Predictions of a model fitted to DFT for materials that may not exist (not calculations):

Formula & Space group & Theory & Reflectivity below the band gap \\
\hline
La2MnOsO6 & P21/c & ML-HSE06 & 0.148 \\
palladium tetrafluoride & Fdd2, #43 & ML-r2SCAN & 0.107 \\
Ag₃AlS₃ & P2₁/c, #14 & ML-HSE06 & 0.179 \\
Dy₂W₃O₁₀(TeO₃)₂ & C2/c, #15 & ML-HSE06 & 0.118 \\
Mn₄SbP₉IrO₃₃ & P2₁, #4 & ML-r2SCAN+U and HSE06 & 0.079 \\
NbSF₃ & P2₁2₁2₁, #19 & ML-r2SCAN & 0.103 \\
SrCaSn2O6 & Pmn21 & ML-r2SCAN & 0.109 \\
Ca3BaTe4 & P4/mmm & ML-HSE06 & 0.168 \\
Mg₂Sb₂O₇ & Fd3̄m, #227 & ML-r2SCAN & 0.098 \\
Co₃O₂(SbO₃) & Pbam, #55 & ML-HSE06 & 0.131 \\
CdAlSbS & R3m & ML-r2SCAN and r2SCAN+rVV10 & 0.218 \\
Ca3CoMnO6 & R-3c & ML-HSE06 & 0.121 \\
TlTi2O5 & Fm-3 & ML-HSE06 & 0.173 \\
ZnSn2F6 & P21/c & ML-r2SCAN & 0.0566 \\
GaO₂ & P1̄, #2 & ML-r2SCAN and r2SCAN+rVV10 & 0.090 \\
MgTiO3 & P212121 & ML-HSE06 & 0.119 \\